Ge$_{0.1875}$Si$_{0.8125}$/AlSb$_{0.5625}$P$_{0.4375}$ interface on Si$_{0.75}$Ge$_{0.25}$(001) by ML-HSE06+SOC (remark: this method failed a lab check) -> electron barrier from the first layer into the second 0.0 eV